Values estimated by a neural network for known or invented materials (not simulated directly)

[ML-r²SCAN] CaTi2CoO6 in Amm2: band strength A of the most intense IR absorption = 2517 km/mol
[ML-r²SCAN] orthorhombic Ba8Rh3IrAu4 in Pmm2, orthorhombic: largest principal value of ω_p = 2.3 eV
[ML-r²SCAN] monoclinic AgSiTe4 in P2/c, monoclinic: minimum unscreened plasma frequency = 1.6 eV
[ML-r²SCAN] tetragonal Sr3LaCu2Ni2 in P-4, tetragonal: speed of sound (longitudinal) = 3.2 km s⁻¹
[ML-r²SCAN] cubic VGe3 in Pm-3m, cubic: interband contribution to ε_2 at 1.25 eV = 40
[ML-r²SCAN] triclinic Bi2Mn4O17 in P-1, triclinic: r2SCAN gap without SOC = 1.3 eV
[ML-r²SCAN] monoclinic KPdSe in P2_1/c, monoclinic: Δn = 1.25
[ML-r²SCAN] BaCu4P2 in R-3m: light transmittance τ_v of a 10 nm layer = 29 %
[ML-r²SCAN] Fe3Si2Ir6Rh in I4/mmm: R at the reflectance dip = 56 %
[ML-r2SCAN, against HSE06's band edges] Sr2La2O5 in Cmce, interstitial Co: ionization energy of the deepest defect level, measured from the nearer band edge = 2.4 eV
[ML-r²SCAN] monoclinic Zn7Mg8Cr14Sn2O40 in Pm, monoclinic: saturation magnetisation μ_0M_s = 0.05 T
[ML-r2SCAN shifted to the HSE06 gap] monoclinic AgCrHfS4 in P2/m, monoclinic: birefringence (λ = 589 nm) = 0.5
[ML-r2SCAN+rVV10 with HSE06 band edges] monoclinic BSe3 in P2_1/c, monoclinic, F_Se (remark: further charges may be stable): (0/+) donor level below the conduction band = 1.6 eV
[ML-r²SCAN] tetragonal HfScNi18S17 in P4/nmm, tetragonal: ρλ along the most favorable axis = 26 ×10⁻¹⁶ Ω m²
[ML-r2SCAN+rVV10] triclinic Np4SiSe3S4O8 in P-1, triclinic: hole effective mass along c = 5 m_e
[ML-r²SCAN] tetragonal CoAg3 in P4/nmm, tetragonal: logarithmic volume derivative of the magnetic moment = 0.4
[ML-r²SCAN] Rb2SrThO4 in P2/m: energy separation ΔE to the next valence band = 0.18 eV
[ML-r2SCAN+rVV10 with HSE06 band edges] half-Heusler HoNiSb(100) covered by tetragonal TaO2(100) (remark: this method failed a lab check; 4f levels left out): φ_Bp = 0.1 eV
[ML-r²SCAN] orthorhombic Co5Sn2 in Ibam, orthorhombic: electronic density of states at the Fermi level N(E_F) = 0.7 per eV per atom
[ML-r²SCAN] tetragonal Ge4N3 in I4/mmm, tetragonal: interband contribution to ε_2 at 1.5 eV = 14
[ML-r2SCAN+rVV10 shifted to the HSE06 gap] monoclinic C12H16N3O2 in C2/c, monoclinic: birefringence (λ = 589 nm) = 0.4
[ML-r²SCAN] tetragonal CaPt2SbSi in P4/nmm, tetragonal: light transmittance τ_v of a 10 nm layer = 37 %
[ML-r2SCAN+rVV10 and r2SCAN] Zn4TeSe3 in P-43m: maximum e_31,f = 0.024 C/m²
[ML-r2SCAN with HSE06 band edges] Sr2SO3 in Cmc21, interstitial O, in the growth that favours it most (remark: further charges may be stable): formation energy in the -1 charge state with the Fermi level at the valence band maximum = 3.5 eV
[ML-r²SCAN] Sr2InGe4Zn3 in P-4m2: second-order elastic constant C66 = 26 GPa
[ML-r2SCAN+rVV10] monoclinic Y6ZnP3S2 in C2/m, monoclinic: modulus of elasticity in tension = 128 GPa
[ML-r²SCAN] Y2WVSi2C in Cm: SOC-corrected formation energy = -0.6 eV/atom
[ML-r2SCAN+rVV10 and r2SCAN] monoclinic CsScS3 in C2/c, monoclinic: band center of the strongest IR absorption = 244 cm-1
[ML-HSE06] triclinic BaY2HgSe5 in P-1, triclinic: clamped-ion polarisability = 39 Å³ per formula unit
[ML-r²SCAN] orthorhombic Ca2ZnPdO5 in Cmc2_1, orthorhombic: incompressibility K = 91 GPa
[ML-r²SCAN] rhombohedral ThZrCo4Pt2 in R3m, rhombohedral: cohesive energy = 5.7 eV/atom
[ML-r²SCAN] SrCd3Mg4Al4As4S8 in R3m: atomic volume = 24 Å³ per atom